Estimated by a model fitted to DFT

| Compound | Method | Remark | W_sep [J m⁻²] |
|---|---|---|---|
| hexagonal Si3N4(0001) with a MgBr2(0001) overlayer | ML-predicted r2SCAN+rVV10 | - | 0.28 |
| FePd(001) with an Ac(100) overlayer | ML-predicted r2SCAN+rVV10 | - | 3.08 |
| BaZrO3(110) with an AlAs(110) overlayer | ML-predicted r2SCAN+rVV10 | - | 1.71 |
| Ba2ZnN2(101) with a 1T'-MoTe2(001) overlayer | ML-predicted r2SCAN+rVV10 | this method failed a lab check: work of separation | 0.5 |
| CoAl(110) in contact with ScPO4(100) | ML-predicted r2SCAN+rVV10 | this method failed a lab check: a work of adhesion's change between two substrates | 0.62 |
| CrSb(0001) with a Cr(110) overlayer | ML-predicted r2SCAN+rVV10 | - | 3.08 |
| Re(10-10) with a Mo2B(101) overlayer | ML-predicted r2SCAN+rVV10 | - | 5.98 |
| In(101) with a NbP(001) overlayer | ML-predicted r2SCAN+rVV10 | - | 2.85 |
| NiSi(011) with a Rh(100) overlayer | ML-predicted r2SCAN+rVV10 | - | 4.58 |
| PdHg(101) with a VH2(111) overlayer | ML-predicted r2SCAN+rVV10 | - | 1.71 |
| Pm-3m ScAl3(110) on Pm-3m FeCo(110) | ML-predicted r2SCAN+rVV10 | - | 3.65 |
| RbLuO2(10-14) with a RuAl(110) overlayer | ML-predicted r2SCAN+rVV10 | this method failed a lab check: work of separation | 0.87 |
| Fd-3m HfMo2(100) on Fm-3m PtSn2(111) | ML-predicted r2SCAN+rVV10 | - | 3.11 |
| Sc3InN(111) with a Cu(110) overlayer | ML-predicted r2SCAN+rVV10 | - | 3.03 |
| NdS(100) with a PtGe(001) overlayer | ML-predicted r2SCAN+rVV10 | - | 1.58 |
| SrZnF4(001) with an YZn(100) overlayer | ML-predicted r2SCAN+rVV10 | this method failed a lab check: work of separation | 1.7 |
| Be(0001) in contact with Ta2O5(100) | ML-predicted r2SCAN+rVV10 | this method failed a lab check: a work of adhesion's change between two substrates | 0.81 |
| FeGa3(001) with a MgO(100) overlayer | ML-predicted r2SCAN+rVV10 | - | 0.81 |
| trigonal Si3N4(10-10) with a ThTe(110) overlayer | ML-predicted r2SCAN+rVV10 | this method failed a lab check: work of separation | 2.42 |
| CuBr(110) with a Nb2Se3(10-1) overlayer | ML-predicted r2SCAN+rVV10 | this method failed a lab check: work of separation | 0.29 |
| SrMg(111) with a HfMo2(110) overlayer | ML-predicted r2SCAN+rVV10 | - | 2.45 |
| TlInS2(0001) with a Co2MnSi(111) overlayer | ML-predicted r2SCAN+rVV10 | this method failed a lab check: work of separation | 1.22 |
| YB2(11-20) with a TiSi2(021) (Cmcm) overlayer | ML-predicted r2SCAN+rVV10 | - | 2.37 |
| Ti2InN(10-10) with a PrMg(110) overlayer | ML-predicted r2SCAN+rVV10 | - | 1.68 |
| PdHg(110) with an AcH2(111) overlayer | ML-predicted r2SCAN+rVV10 | - | 1.98 |
| Pm-3m Cu3Au(100) on I-42m Cu2CdGeTe4(001) | ML-predicted r2SCAN+rVV10 | this method failed a lab check: work of separation | 1.8 |
| rhombohedral Al2O3(11-23) with a Ni3Sn4(100) overlayer | ML-predicted r2SCAN+rVV10 | this method failed a lab check: work of separation | 1.45 |
| Ta(110) in contact with BaF2(111) | ML-predicted r2SCAN+rVV10 | this method failed a lab check: a work of adhesion's change between two substrates | 0.79 |
| Pd(111) in contact with LaScO3(010) | ML-predicted r2SCAN+rVV10 | this method failed a lab check: a work of adhesion's change between two substrates | 1.44 |
| LaMg2(110) with a Ti2O(01-11) overlayer | ML-predicted r2SCAN+rVV10 | - | 1.91 |
| CrSb(10-10) with a ZrC(100) overlayer | ML-predicted r2SCAN+rVV10 | - | 1.98 |
| Pb2ZrTiO6(110) [perovskite (100)] with an YPd3(100) overlayer | ML-predicted r2SCAN+rVV10 | this method failed a lab check: work of separation | 2.6 |